Predictions of a model fitted to DFT for real and hypothetical materials.

When a-Si0.74Y0.26O0.974N0.597 is calculated with ML-hybrid DFT (HSE06) (remark: a learned potential made the glass), the estimated band gap (tail states included) is 4.49 eV.

We ran ML-DFT (r2SCAN) on amorphous Ta64Si30Al6 oxynitride with 11% N (remark: a learned potential made the glass) and found that its estimated band gap (tail states included) is 3.07 eV.